Surrogate-model predictions

Q: What does estimated hybrid DFT (HSE06) give for the K-Ni pair (K_Hf–Ni_i) in hafnium oxide HfO2 in Pca21?
A: The association energy (isolated defects minus complex) for K_Hf^2- + Ni_i^2+ ⇌ (K_Hf–Ni_i)^0 is 1.99 eV.